Estimated by a model fitted to DFT

SiC [P6<sub>3</sub>mc, #186], diffusion of Si-site H via Si vacancies, 4H, q = +1 by estimated HSE06 → migration barrier 4.64 eV